Surrogate-model predictions

| crystal | method | remark | result |
|---|---|---|---|
| bcc W(110)/rhombohedral Ni3Se2(10-11) | surrogate r²SCAN+rVV10 | - | separation work 2.8 J/m2 |
| A15 Nb3Au(100)/fcc Co(100) | surrogate r²SCAN+rVV10 | - | separation work 4 J/m2 |
| fcc Co(111)/orthorhombic Co2Si(101) | surrogate r²SCAN+rVV10 | - | separation work 4.6 J/m2 |
| La(111) in contact with YF3(111) | surrogate r²SCAN+rVV10 | this method failed a lab check: a work of adhesion's change between two substrates | ideal work of separation (W_sep) 1 J/m2 |
| monoclinic Ta2Te3(20-1)/tetragonal PtS(101) | surrogate r²SCAN+rVV10 | this method failed a lab check: work of separation | separation work 0.5 J/m2 |
| Fe(110) in contact with LiGaO2(010) | surrogate r²SCAN+rVV10 | this method failed a lab check: a work of adhesion's change between two substrates | ideal work of separation (W_sep) 2 J/m2 |
| Sb(0001) in contact with WO2(100) | surrogate r²SCAN+rVV10 | this method has passed no lab check, and failed one on pairs that react | ideal work of separation (W_sep) 0.7 J/m2 |
| trigonal La2O2S(01-11)/trigonal BaMg2Sb2(10-11) | surrogate r²SCAN+rVV10 | - | separation work 0.7 J/m2 |
| fcc Pt(100)/tetragonal Nb5Se4(100) | surrogate r²SCAN+rVV10 | - | separation work 2.4 J/m2 |
| tetragonal CoSn2(110)/tetragonal Hf2Si(001) | surrogate r²SCAN+rVV10 | - | separation work 3.5 J/m2 |
| tetragonal PdHg(101)/C40 NbGe2(10-10) | surrogate r²SCAN+rVV10 | - | separation work 2.3 J/m2 |
| cubic Rb3AuO(110)/orthorhombic CsPbBr3(010) | surrogate r²SCAN+rVV10 | - | separation work 0.8 J/m2 |
| hexagonal Nb3S4(10-10)/trigonal SnSe2(0001) | surrogate r²SCAN+rVV10 | this method failed a lab check: work of separation | separation work 1.2 J/m2 |
| P63/mmc Tm(0001) on Fm-3m RbH(100) | surrogate r²SCAN+rVV10 | this method failed a lab check: work of separation | separation work 1 J/m2 |
| hexagonal WC(10-10)/monoclinic Y2SiO5(10-1) | surrogate r²SCAN+rVV10 | this method failed a lab check: work of separation | separation work 0.9 J/m2 |
| Pmc21 AlInN2(100) [wurtzite (11-20)] on I41/a BaWO4(001) | surrogate r²SCAN+rVV10 | - | separation work 1.8 J/m2 |
| stannite Ag2ZnSnS4(001)/orthorhombic Bi2GeO5(100) | surrogate r²SCAN+rVV10 | - | separation work 0.5 J/m2 |
| P63/mmc Zr(10-11) on Pnnm PtGe2(010) | surrogate r²SCAN+rVV10 | - | separation work 3.2 J/m2 |
| L21 Co2FeAl(110)/hexagonal Hf(0001) | surrogate r²SCAN+rVV10 | - | separation work 4.4 J/m2 |
| hexagonal Ti2GaC(0001)/cubic ZnS(100) | surrogate r²SCAN+rVV10 | this method failed a lab check: work of separation | separation work 3 J/m2 |
| hexagonal TaSi2(10-11)/orthorhombic W2C(010) | surrogate r²SCAN+rVV10 | - | separation work 4.5 J/m2 |
| tetragonal PtS(001)/cubic SrSe(100) | surrogate r²SCAN+rVV10 | - | separation work 0.3 J/m2 |
| Pm-3m PrHg(110) on P213 PdGa(110) | surrogate r²SCAN+rVV10 | - | separation work 2.5 J/m2 |
| fcc Co(111)/orthorhombic TiSi(001) | surrogate r²SCAN+rVV10 | - | separation work 3.7 J/m2 |